ML estimates for real and hypothetical materials (not simulated directly).

[ML-r2SCAN+rVV10] tetragonal GeO2 (100)/GaAs (110) junction (remark: this method failed a lab check): separation work = 0.51 J m⁻²
[ML-r2SCAN] glassy Al0.57Si0.43O1.025N0.46 (remark: a learned potential made the glass): static relative permittivity = 7.8
[ML-PBEsol] LaSc5Ru4 [P4/mmm]: estimated band gap = 0.00 eV
[ML-r2SCAN+U, with HSE06's ε∞] CaNd2GeIrO9 [P-1]: total (electronic + ionic) dielectric constant = 20.8
[ML-r2SCAN] Sc2Ni3Ge4 [Cmce]: estimated band gap = 0.00 eV
[ML-r2SCAN] glassy Ge34Ga19Te47 (remark: a learned potential made the glass): static relative permittivity = 21.5
[ML-r2SCAN] Hf [Im-3m], dilute P solute: solution enthalpy referenced to the pure solute element = -0.92 eV
[ML-r2SCAN] MgGe3W6S18 [P-1]: bulk modulus = 33.2 GPa
[ML-r2SCAN+U] MgSiTeO6 [P-31c], (0001) slab: valence band maximum below the vacuum level = 6.85 eV
[ML-r2SCAN] SrBOs2O8 [P2/m]: bulk modulus = 133 GPa
[ML-r2SCAN] MoRh6Sn [P4/mmm], (112) surface: E_vac − EF = 4.85 eV
[ML-r2SCAN] LaCeNi4 [F-43m]: modulus of rigidity (G) = 33.0 GPa
[ML-r2SCAN] LaIr2Al3 [P6/mmm]: formation energy = -0.88 eV per atom
[ML-r2SCAN] Ca9YSn2 [P4/mmm]: formation energy = -0.29 eV per atom
[ML-r2SCAN] Ni6CuAl3 [I4mm]: plasma frequency ωp = 4.09 eV
[ML-r2SCAN+rVV10] Ti2H8Br3FeNO [P-1]: estimated band gap = 0.70 eV
[ML-r2SCAN] Zr7B3 [R-3m]: modulus of rigidity (G) = 53 GPa
[ML-r2SCAN with HSE06 band edges] Zn4SeS3 [P-43m], Sb on Se's site, in the growth that favours it most (remark: further charges may be stable): defect formation energy E^f for a mid-gap Fermi level = 1.37 eV
[ML-RPBE] Ti3Tl2Cu6S10 [Pc], (210) slab: ΔE_H (RPBE) = 0.43 eV
[ML-r2SCAN] Y4SrS2 [Cmcm]: estimated band gap = 0.00 eV
[ML-r2SCAN with HSE06 band edges] AlSb (001) contacted by Sc3In (remark: this method failed a lab check): electron injection barrier = 0.68 eV
[ML-r2SCAN+U] MgZnNi2Pd6O16 [P1]: formation energy = -0.91 eV per atom
[ML-r2SCAN+rVV10] Rb8U3NbBr18Cl6 [I4/mmm]: mh = 12.9 m_0
[ML-r2SCAN+rVV10] Cs3CeYHoTe6 [P1]: formation energy = -1.66 eV per atom